Machine-learning estimates, not calculations

* Pm-3m MgAu(110) on Pnma LaGaO3(100): surrogate r2SCAN+rVV10 (remark: this method failed a lab check: work of separation) work of separation 1.53 J/m²
* P-3m1 Ba5Nb4O15(0001) on I-42d AgAlS2(103): surrogate r2SCAN+rVV10 work of separation 0.62 J/m²
* tetragonal CoSn2(101) on cubic LaZn(110): surrogate r2SCAN+rVV10 work of separation 1.98 J/m²
* Pm-3m LuMg(110) on P-31m Ta2N(10-10): surrogate r2SCAN+rVV10 work of separation 3.37 J/m²
* CaFe2O4-type SrY2O4(001) on orthorhombic MgGeN2(100): surrogate r2SCAN+rVV10 work of separation 1.84 J/m²
* Immm K2PtS2(011) on Fm-3m Li2Se(110): surrogate r2SCAN+rVV10 work of separation 0.33 J/m²
* cubic Ca(100) on orthorhombic TiGe2(111): surrogate r2SCAN+rVV10 work of separation 2.18 J/m²
* rhombohedral Bi2Se3(0001) on cubic InAs(111)A: surrogate r2SCAN+rVV10 work of separation 0.58 J/m²
* hexagonal Cd(10-10) on hexagonal SrP(10-10): surrogate r2SCAN+rVV10 (remark: this method failed a lab check: work of separation) work of separation 1.09 J/m²
* L12 VIr3(111) on cubic ZrIr3(111): surrogate r2SCAN+rVV10 work of separation 6.19 J/m²
* hexagonal TaSi2(0001) on trigonal SrZn2P2(0001): surrogate r2SCAN+rVV10 (remark: this method failed a lab check: work of separation) work of separation 1.65 J/m²
* cubic Cs2SnCl6(110) on monoclinic PbTi3O7(100): surrogate r2SCAN+rVV10 work of separation 0.38 J/m²
* B2 TiRe(100) on tetragonal Ta2Si(101): surrogate r2SCAN+rVV10 work of separation 5.91 J/m²
* tetragonal ZnSiAs2(110) on rhombohedral RbLaO2(10-14): surrogate r2SCAN+rVV10 work of separation 0.43 J/m²
* P42/mnm TaO2(101) on P41212 SiO2(101): surrogate r2SCAN+rVV10 (remark: this method failed a lab check: work of separation) work of separation 2.75 J/m²
* cubic LaPd3(100) on pyrite-type PdSb2(100): surrogate r2SCAN+rVV10 work of separation 2.42 J/m²
* rhombohedral Bi(0001) on hexagonal TaB2(0001): surrogate r2SCAN+rVV10 work of separation 1.45 J/m²
* half-Heusler VFeSb(110) on hexagonal InN(11-20): surrogate r2SCAN+rVV10 work of separation 2.27 J/m²
* P63/mmc Mg(0001) on P6/mmm NbAu2(11-20): surrogate r2SCAN+rVV10 work of separation 2.68 J/m²
* monoclinic AlWO4(20-1) on orthorhombic MgGeN2(100): surrogate r2SCAN+rVV10 work of separation 0.9 J/m²
* fcc Ag(100) on zinc-blende BeTe(110): surrogate r2SCAN+rVV10 (remark: this method failed a lab check: work of separation) work of separation 0.77 J/m²
* L12 CuAu3(110) on antifluorite Rh2P(110): surrogate r2SCAN+rVV10 work of separation 3.16 J/m²
* Fm-3m Ir(100) on P63/mmc CuS(0001): surrogate r2SCAN+rVV10 work of separation 2.53 J/m²
* palmierite-type Ba3V2O8(01-12) on orthorhombic CaZrO3(100): surrogate r2SCAN+rVV10 work of separation 1.23 J/m²
* rock-salt KH(110) on cubic SrF2(110): surrogate r2SCAN+rVV10 work of separation 0.82 J/m²
* Im-3m Ir3Ge7(110) on Fm-3m Au(111): surrogate r2SCAN+rVV10 work of separation 2.06 J/m²
* hexagonal Co(0001) on hexagonal Na3P(10-10): surrogate r2SCAN+rVV10 (remark: this method failed a lab check: work of separation) work of separation 0.68 J/m²
* Im-3m V(110) on Fm-3m PbTe(100): surrogate r2SCAN+rVV10 (remark: this method failed a lab check: work of separation) work of separation 2.33 J/m²
* C2/c GdNbO4(22-1) on P-1 Bi4O7(010): surrogate r2SCAN+rVV10 work of separation 0.5 J/m²
* Pm-3m TiTc(100) on P4/mmm FePd(101): surrogate r2SCAN+rVV10 work of separation 4.45 J/m²
* C2/c CaAl4O7(100) on P21/m In6S7(001): surrogate r2SCAN+rVV10 work of separation 0.61 J/m²
* orthorhombic KAuO2(001) on trigonal BaZnO2(10-10): surrogate r2SCAN+rVV10 work of separation 0.69 J/m²